ML estimates for possibly hypothetical materials (not calculations)

With ML-HSE06 hybrid DFT, we obtain for Cu8Ni3AgBi2As2 [Pccm] a predicted band gap of 0.00 eV.